About these data: all values are estimated by a machine-learned model of the named method and are neither calculated nor measured. Some random noise has been added.

The predicted pair stabilization energy (energy saved by combining two neutral defects into a neutral complex) for bixbyite Sc2O3 containing Cr at an interstitial site and S on the O sublattice as nearest neighbours, using ML-estimated HSE06, is about -0.09 eV.
ML-estimated HSE06 defect-pair binding energy (all species neutral, positive for attraction) for interstitial Mn as a nearest neighbour of an extra N atom between lattice sites in Ga2O3 (C2/m): 4.67 eV.
In the case of Ti at an interstitial site immediately neighbouring one Mn atom in an interstitial position in θ-Al2O3, the pairing energy (isolated neutral defects minus neutral pair, positive if bound) from ML-estimated HSE06 is 2.48 eV.
What does ML-estimated HSE06 give for the complex binding energy (sum of the two neutral formation energies minus that of the neutral pair) of a single Na interstitial as a nearest neighbour of one Hf atom in an interstitial position in Si2N2O (Cmc21)? 1.06 eV.
Method: ML-estimated HSE06; property: pair binding energy (neutral charge states, negative if unbound); structure: an extra Zn atom between lattice sites in the first coordination shell of one Ni atom in an interstitial position in GaN (P63mc); value: 1.74 eV.
For the 1NN complex of the Hf_i defect with the vanadium interstitial in cuprite Cu2O, the neutral-pair binding energy at the ML-estimated HSE06 level of theory is 2.0 eV.
Density functional theory with ML-estimated HSE06 puts the pairing energy (isolated neutral defects minus neutral pair, positive if bound) for the nearest-neighbour pair of the V_Te defect and interstitial Li in ZnTe at 0.76 eV.
What does ML-estimated HSE06 give for the pairwise binding energy of the nearest-neighbour configuration of an interstitial Ti atom and one Br atom in place of a host O atom in rutile TiO2 (remark: all defects neutral)? about -1.3 eV.
Turning to the nearest-neighbour pair of the Bi-on-Zn substitution and Ni on the Zn sublattice in ZnSe, the ML-estimated HSE06 binding energy (drop in energy from two distant neutral defects to one neutral pair) amounts to 1.48 eV.
Q: What is the ML-estimated HSE06 pair binding energy (energy of the isolated neutral defects minus that of the neutral pair) for C substituting for O paired with the Cl-on-O substitution at nearest-neighbour distance in β-Ga2O3? A: about 2.0 eV.
We consider Cl occupying one O site immediately neighbouring substitutional Hf on the Y site in Y2O3, for which the ML-estimated HSE06 pair stabilization energy (energy saved by combining two neutral defects into a neutral complex) is 1.0 eV.
Our ML-estimated HSE06 estimate of the pair binding energy (energy of the isolated neutral defects minus that of the neutral pair) for the nearest-neighbour configuration of Fe at an interstitial site and one Sc atom in an interstitial position in fluorite CeO2 is 0.74 eV.
The entry for the 1NN complex of one Bi atom in place of a host Sn atom with an extra Mo atom between lattice sites in rutile SnO2 (remark: all defects neutral) records the ML-estimated HSE06 defect-pair binding energy as 1.42 eV.
